These calculated values have been blurred a little, so none is exact

| crystal | symmetry | system | functional | remark | transition level above valence band (-2/-5) [eV] |
|---|---|---|---|---|---|
| HfO2 | Pca21 | Ta-on-Hf substitution paired with Mg on the Hf sublattice at nearest-neighbour distance | approximate HSE06 | some electrons of Mg_Hf–Ta_Hf(-5) may be the host's own; Mg_Hf–Ta_Hf(-5) may not be converged | 6.06 |